Estimates for ideal, clean interfaces

We ran ML-r2SCAN+rVV10 on ThNi2(0001) [P6/mmm] on top of YZn(110) [Pm-3m] and found that its work of separation is 3.72 J/m².
We ran ML-r2SCAN+rVV10 on C54-type titanium disilicide (010) covered by lanthanum(111) (remark: this method has passed no lab check, and failed one on pairs that react) and found that its work of separation is 2.83 J/m².
When LaZn5(0001) [P6/mmm] on top of CoPt(001) [P4/mmm] is calculated with ML-r2SCAN+rVV10, the work of separation is 4.08 J/m².
We ran ML-r2SCAN+rVV10 on bismuth vanadate (110) [C2/c] on top of gallium nitride (10-10) [P63mc] and found that its work of separation is 1 J/m².
We ran ML-r2SCAN+rVV10 on zinc silicon nitride (010) [Pna21] on top of zinc sulfide (110) [F-43m] and found that its work of separation is 1.04 J/m².
When zirconium monosulfide (001) [P4/nmm] on top of copper diselenide (010) [Pnnm] is calculated with ML-r2SCAN+rVV10, the work of separation is 0.64 J/m².
We ran ML-r2SCAN+rVV10 on calcium(110) [Fm-3m] on top of praseodymium(III) oxide (110) [Ia-3] (remark: this method failed a lab check: work of separation) and found that its work of separation is 1.42 J/m².
When P4/nmm CuMnAs(001) on Pm-3n Nb3Pt(110) is calculated with ML-r2SCAN+rVV10, the work of separation is 3.98 J/m².
When rubidium bromide (100) [Fm-3m] on top of silicon carbide (100) [F-43m] is calculated with ML-r2SCAN+rVV10, the work of separation is 0.51 J/m².
When hafnium germanate (112) covered by rhodium(111) is calculated with ML-r2SCAN+rVV10 (remark: this method failed a lab check: a work of adhesion's change between two substrates), the work of separation is 2 J/m².
We ran ML-r2SCAN+rVV10 on diniobium carbide (100) [Pnma] on top of nickel fluoride (110) [P42/mnm] (remark: this method failed a lab check: work of separation) and found that its work of separation is 1.59 J/m².
We ran ML-r2SCAN+rVV10 on HfSiS(001) [P4/nmm] on top of zinc(0001) [P63/mmc] and found that its work of separation is 0.49 J/m².
When Pm-3m PdCu3(100) on Fm-3m MgS(100) is calculated with ML-r2SCAN+rVV10 (remark: this method failed a lab check: work of separation), the work of separation is 1.14 J/m².
When Ir3Si4(100) [Pnma] on top of molybdenum diboride (10-11) [R-3m] is calculated with ML-r2SCAN+rVV10, the work of separation is 3.94 J/m².
We ran ML-r2SCAN+rVV10 on barium tungstate (001) covered by AgMg(110) (remark: this method failed a lab check: a work of adhesion's change between two substrates) and found that its work of separation is 0.68 J/m².
When germanium selenide (100) [Pnma] on top of tungsten trioxide (001) [P4/nmm] is calculated with ML-r2SCAN+rVV10, the work of separation is 0.26 J/m².